Estimates from a network trained on simulations for real and hypothetical materials (not first-principles results):

Task: estimate the ML-r2SCAN+rVV10 with HSE06 band edges result for monolayer SnS on Sc(10-10) (remark: this method failed a lab check).
Answer: electron Schottky barrier 0.80 eV

Q: What does ML-r2SCAN+rVV10 with HSE06 band edges give for monolayer MoS2 on In(001) (remark: this method failed a lab check)?
A: The electron Schottky barrier is 0.34 eV.